Surrogate-model predictions

With ML-r²SCAN+rVV10, we obtain for Pm-3m LaZn(110) on Pca21 HfO2(100) (remark: this method failed a lab check: work of separation) a work of separation per unit area of 1.67 J m-2. Calculations on Fd-3m PrMg2(110) on Fm-3m Ag(111) with ML-r²SCAN+rVV10 yield a work of separation per unit area of 2.03 J m-2. With ML-r²SCAN+rVV10, we obtain for the TiC(100) [Fm-3m]/LaPd3(111) [Pm-3m] interface a work of separation per unit area of 1.89 J m-2. With ML-r²SCAN+rVV10, we obtain for the W5Si3(110) [I4/mcm]/ScPt(110) [Pm-3m] interface a work of separation per unit area of 3.36 J m-2. Calculations on P4mm BaTiO3(110) on I-42d CdSiAs2(101) with ML-r²SCAN+rVV10 yield a work of separation per unit area of 0.62 J m-2. Calculations on the YSi2(10-11) [P6/mmm]/TiTc(111) [Pm-3m] interface with ML-r²SCAN+rVV10 yield a work of separation per unit area of 4.39 J m-2. With ML-r²SCAN+rVV10, we obtain for the Mn2Au(001) [I4/mmm]/YPd3(110) [Pm-3m] interface a work of separation per unit area of 3.3 J m-2. Calculations on the SrSn(001) [Cmcm]/AlN(10-10) [P63mc] interface with ML-r²SCAN+rVV10 (remark: this method failed a lab check: work of separation) yield a work of separation per unit area of 1.18 J m-2. Calculations on the NbAu2(10-10) [P6/mmm]/TiH2(101) [I4/mmm] interface with ML-r²SCAN+rVV10 yield a work of separation per unit area of 3.51 J m-2. With ML-r²SCAN+rVV10, we obtain for the MgGeAs2(001) [I-42d]/GeTe(11-20) [R3m] interface a work of separation per unit area of 0.87 J m-2. With ML-r²SCAN+rVV10, we obtain for the ScGe(010) [Cmcm]/SrTa2O6(001) [Pnma] interface (remark: this method failed a lab check: work of separation) a work of separation per unit area of 1.35 J m-2. With ML-r²SCAN+rVV10, we obtain for the TmNiSb(100) [F-43m]/GeO2(100) [P42/mnm] interface a work of separation per unit area of 1.57 J m-2.